Surrogate-model predictions (not simulated directly)

formula; method; interface dipole barrier [eV]
SrCl2(111) (Fm-3m)/Ag2SiO3(001) (P2_12_12_1) stack; ML-r2SCAN+rVV10; 0.07